Machine-learning estimates, not calculations

{"formula": "tetragonal CrO2(110)/tetragonal Zr3Te(101) interface", "xc": "surrogate r2SCAN+rVV10", "ideal work of separation [J m⁻²]": 3.6}
{"formula": "triclinic In4Sn3O12(100)/cubic Ar(110) interface", "xc": "surrogate r2SCAN+rVV10", "ideal work of separation [J m⁻²]": 0.17}
{"formula": "Pm-3m HoHg(111) on P63mc CdSe(0001)A", "xc": "surrogate r2SCAN+rVV10", "remark": "this method failed a lab check: work of separation", "ideal work of separation [J m⁻²]": 2.13}
{"formula": "CrB-type NiB(111)/monoclinic ZnV2O6(001) interface", "xc": "surrogate r2SCAN+rVV10", "remark": "this method failed a lab check: work of separation", "ideal work of separation [J m⁻²]": 0.87}
{"formula": "rhombohedral Bi2Te2Se(0001)/rhombohedral Bi4Te3(10-14) interface", "xc": "surrogate r2SCAN+rVV10", "ideal work of separation [J m⁻²]": 0.3}
{"formula": "P63/mmc NiSb(10-11) on P-3m1 Sb2Te(0001)", "xc": "surrogate r2SCAN+rVV10", "ideal work of separation [J m⁻²]": 1.28}
{"formula": "P63/mmc Ti3AlC2(0001) on Fddd RuGa2(001)", "xc": "surrogate r2SCAN+rVV10", "remark": "this method failed a lab check: work of separation", "ideal work of separation [J m⁻²]": 4.4}
{"formula": "η′-Cu6Sn5(001)/orthorhombic SrRuO3(010) interface", "xc": "surrogate r2SCAN+rVV10", "ideal work of separation [J m⁻²]": 1.68}
{"formula": "CuAu(101) coating on CaZrO3(001)", "xc": "surrogate r2SCAN+rVV10", "remark": "this method failed a lab check: a work of adhesion's change between two substrates", "ideal work of separation [J m⁻²]": 1.02}
{"formula": "hexagonal Ru(10-10)/tetragonal CdZnTe2(100) [zincblende (110)] interface", "xc": "surrogate r2SCAN+rVV10", "remark": "this method failed a lab check: work of separation", "ideal work of separation [J m⁻²]": 2.11}
{"formula": "CuPd(110) coating on SrF2(110)", "xc": "surrogate r2SCAN+rVV10", "remark": "this method failed a lab check: a work of adhesion's change between two substrates", "ideal work of separation [J m⁻²]": 0.56}
{"formula": "AlB2-type ThNi2(0001)/hexagonal WC(10-10) interface", "xc": "surrogate r2SCAN+rVV10", "ideal work of separation [J m⁻²]": 4.53}